Estimated by a model fitted to DFT

2H-WS2 [P63/mmc], nearest-neighbour pair of the Ni interstitial and one Li atom in place of a host W atom / surrogate HSE06 (remark: shallow levels aren't counted) / E(0/-1) − E_VBM: 0.27 eV
monoclinic ZrO2, As on Zr's site next to Si on Zr's site / ML-estimated HSE06 / E_B (neutral): 0.5 eV
CuAu-I ordered InGaAs2, complex of substitutional sodium on the gallium sublattice and an extra, interstitial lithium atom, an ordered alloy / estimated HSE06 / binding energy of the neutral pair: 1.17 eV
wurtzite AlN, Be_i defect in the first coordination shell of an interstitial H atom / surrogate HSE06 / binding energy evaluated at the conduction band's bottom: 0.34 eV